A fitted model's guesses (not calculations):

- Hf3Pt3In2As (Imm2), neutral indium vacancy, In-rich chemical potentials: ML-PBEsol formation energy 2.74 eV
- Sr4ZnSi3 (Pmm2): ML-r²SCAN estimated band gap 0.00 eV
- GdAlNi6Pd2 (Immm): ML-r²SCAN shear elastic modulus 67 GPa
- Au2VAl (Fm-3m), (221) facet: ML-r²SCAN work function 4.51 eV
- Cs6Li3Ta2SbSe12 (Cc), neutral lithium vacancy, Li-rich chemical potentials: ML-r2SCAN+rVV10 formation energy 3.10 eV
- InGaN2(010) [wurtzite (10-10)] on top of ferroelectric orthorhombic HfO2(100): ML-r2SCAN+rVV10 (remark: this method failed a lab check) work of separation 1.57 J m⁻²
- MoAl5 (F-43m): ML-r²SCAN ħω_p 3.20 eV
- Ra2MgB6O12 (R-3): ML-HSE06 ε(0) 7.5
- Rh(110)/Sr2ZnN2(110) stack: ML-r2SCAN+rVV10 with HSE06 band edges (remark: this method failed a lab check) Schottky barrier height for electrons 0.25 eV
- GeP2PtS10 (P2/m): ML-r2SCAN+rVV10 shear elastic modulus 10.2 GPa
- CsK2TlGa4Te6 (C2/m): ML-r2SCAN+rVV10 hole mass 0.75 m_0
- Lu3Si5 on GaN(0001): ML-r2SCAN with HSE06 band edges (remark: this method failed a lab check) Schottky barrier height for electrons 0.67 eV
- amorphous 62ZnO-31SnO2-7La2O3 (mol%): ML-r2SCAN+rVV10 (remark: a learned potential made the glass) formation energy -1.93 eV/atom
- MoSi2(110)/HgF2(111) stack: ML-r2SCAN+rVV10 with HSE06 band edges (remark: this method failed a lab check) Schottky barrier height for electrons -0.17 eV
- amorphous Zr42Ni34B24 oxide: ML-r2SCAN with HSE06's shift (remark: a learned potential made the glass; this method failed a lab check) estimated Tauc gap 4.83 eV
- LaH2(110) on top of LaSn3(100): ML-r2SCAN+rVV10 (remark: this method failed a lab check) work of separation 1.55 J m⁻²
- La4Cu3Au (Pmm2): ML-r²SCAN estimated band gap 0.00 eV
- Sr2LaGeN (P4/mmm), (112) facet: ML-r2SCAN+rVV10 surface energy 0.88 J m⁻²
- SrCa8Cd3Te12 (P2_1/m), 300 K: ML-r2SCAN+rVV10 lattice thermal conductivity without isotope scattering 1.90 W m⁻¹ K⁻¹
- Te8Mo3W3 (Cc), pair of Mo_Te and Te_Mo antisite defects, charge: 0: ML-r²SCAN formation energy of a close antisite pair 5.09 eV
- C16H20RaO12Re2 (P-1): ML-HSE06 estimated band gap 4.14 eV
- NdScO3 (P63cm), neutral Nd vacancy, Nd-rich: ML-r²SCAN formation energy 13.74 eV
- RbLiThAt3Br3 (C2): ML-r2SCAN+rVV10 hole mass 2.74 m_0
- Ti (P6_3/mmc), isolated Zr solute atom: ML-r²SCAN impurity solution energy relative to its pure element 0.32 eV